Machine-learning estimates, not calculations

germanium, first-neighbour pair formed by Ga substituting for Ge and the N_i defect
functional: surrogate HSE06
fixed-charge binding energy (q = -1): 0.32 eV

monoclinic HfO₂ (space group P2₁/c, monoclinic), interstitial vanadium paired with interstitial lithium
functional: surrogate DFT-HSE06
E_b (neutral pair from neutral constituents, energy released on pairing): 1.1 eV

β-Si3N4 (space group P63/m), As atom occupying a Si site next to Ti in place of one Si atom
functional: ML-estimated HSE06
charge-neutral pair binding energy: 1.27 eV

zinc-blende ZnTe, Mg substituting for Zn next to a Se atom occupying a Te site
functional: estimated HSE06
binding energy (attraction positive) for Mg_Zn(0) + Se_Te(0) → Mg_Zn–Se_Te(0): 0.27 eV

diamond, interstitial Mn atom in the first coordination shell of an interstitial C atom
functional: ML-predicted HSE06
binding energy of the -1 complex: 5.69 eV

bixbyite In2O3, Sn-on-In substitution and interstitial Co side by side
functional: ML-HSE06
pair binding energy at total charge +2: -0.43 eV

zinc-blende SiGe, vacant Ge site next to Lu substituting for Ge, an ordered alloy
functional: estimated HSE06
binding energy (positive if they attract) (between neutral defects): 1.48 eV

zinc-blende GaAs (space group F-43m), complex of a phosphorus atom occupying a gallium site and an arsenic vacancy
functional: ML-predicted HSE06
binding energy at E_F = the valence band's top: -0.18 eV

monoclinic Ga2O3, B_Ga-Mn_i pair
functional: surrogate HSE06
energy gain upon B_Ga(0) + Mn_i(+2) → B_Ga–Mn_i(+2): 0.86 eV

molybdenite (MoS2) (space group P63/mmc), In_Mo-Nb_Mo complex
functional: ML-predicted HSE06
energy gain upon In_Mo(-2) + Nb_Mo(-1) → In_Mo–Nb_Mo(-3): -0.89 eV

cubic Sc2O3 (space group Ia-3), nearest-neighbor pair of a vacant O site and P in place of one O atom
functional: estimated HSE06
binding energy (positive if they attract) (P_O(-1) + v_O(+2) → P_O–v_O(+1)): 1.52 eV

rutile TiO2, C_O-Fe_Ti complex
functional: ML-predicted HSE06
stabilization energy of the pair in C_O(+3) + Fe_Ti(-1) → C_O–Fe_Ti(+2): 0.85 eV

silicon, interstitial Cl next to the Ag_Si substitutional defect
functional: ML-HSE06
defect-pair binding energy for Ag_Si(0) + Cl_i(+1) → Ag_Si–Cl_i(+1): 0.87 eV

litharge-type SnO, Cu replacing a Sn atom next to a Co_i interstitial
functional: ML-estimated HSE06
binding energy (Fermi level at mid-gap): 1.05 eV

α-Al2O3, nearest-neighbor pair of lithium replacing an aluminum atom and beryllium at an aluminum site
functional: surrogate HSE06
pair binding energy (Be_Al(0) + Li_Al(0) → Be_Al–Li_Al(0)): 0.93 eV

4H-SiC (space group P63mc), Be on Si's site next to Zn on C's site
functional: estimated HSE06
binding energy (positive if they attract) (Be_Si(-2) + Zn_C(-1) → Be_Si–Zn_C(-3)): -0.19 eV